Output of a DFT surrogate:

rhombohedral NaHF2(01-12) on a trigonal Te(10-10) substrate
functional: ML-r2SCAN+rVV10
remark: this method failed a lab check
ideal work of separation (W_sep): 0.19 J m⁻²

tetragonal Mn2Au(001) on a monoclinic Y2Si2O7(110) substrate
functional: ML-r2SCAN+rVV10
remark: this method failed a lab check
ideal work of separation (W_sep): 1.07 J m⁻²

P6/mmm LaZn5(0001) on Fm-3m TiN(100)
functional: ML-r2SCAN+rVV10
remark: this method failed a lab check
ideal work of separation (W_sep): 1.58 J m⁻²

P63/mmc C(0001) on Fm-3m Li2O(111), fit 2
functional: ML-r2SCAN+rVV10
remark: this method failed a lab check
ideal work of separation (W_sep): 0.32 J m⁻²

rhombohedral La4Ti3O12(0001) on a cuprite Cu2O(110) substrate
functional: ML-r2SCAN+rVV10
remark: this method failed a lab check
ideal work of separation (W_sep): 1.61 J m⁻²

orthorhombic SrSn(010) on a chalcopyrite MgGeP2(001) substrate
functional: ML-r2SCAN+rVV10
remark: this method failed a lab check
ideal work of separation (W_sep): 1.25 J m⁻²

hexagonal TaB2(10-11) on a rhombohedral KNdTe2(10-11) substrate
functional: ML-r2SCAN+rVV10
remark: this method failed a lab check
ideal work of separation (W_sep): 0.70 J m⁻²

CsCl-type TbMg(100) on a cubic InP(111)A substrate, fit 2
functional: ML-r2SCAN+rVV10
remark: this method failed a lab check
ideal work of separation (W_sep): 2.94 J m⁻²

monoclinic NbTe2(20-1) on a tetragonal WO3(001) substrate
functional: ML-r2SCAN+rVV10
remark: this method failed a lab check
ideal work of separation (W_sep): 0.30 J m⁻²

cubic YP(100) on a cubic C(111) substrate
functional: ML-r2SCAN+rVV10
remark: this method failed a lab check
ideal work of separation (W_sep): 3.02 J m⁻²

rhombohedral YI3(0001) on an orthorhombic AlInN2(110) [wurtzite (10-10)] substrate, fit 2
functional: ML-r2SCAN+rVV10
remark: this method failed a lab check
ideal work of separation (W_sep): 0.31 J m⁻²

tetragonal MoSi2(001) on an orthorhombic PtSi(100) substrate, fit 3
functional: ML-r2SCAN+rVV10
remark: this method failed a lab check
ideal work of separation (W_sep): 3.09 J m⁻²

orthorhombic perovskite YScO3(100) on a cubic ZrO2(111) substrate
functional: ML-r2SCAN+rVV10
remark: this method failed a lab check
ideal work of separation (W_sep): 2.03 J m⁻²

CrB-type TaB(010) on a hexagonal Hf3Al3C5(0001) substrate
functional: ML-r2SCAN+rVV10
remark: this method failed a lab check
ideal work of separation (W_sep): 4.12 J m⁻²

P-4m2 AlInP2(100) [zincblende (110)] on P63/mmc Zr(10-10)
functional: ML-r2SCAN+rVV10
remark: this method failed a lab check
ideal work of separation (W_sep): 3.04 J m⁻²

thortveitite-type In2Si2O7(110) on an α-Co2Si(001) substrate
functional: ML-r2SCAN+rVV10
remark: this method failed a lab check
ideal work of separation (W_sep): 1.73 J m⁻²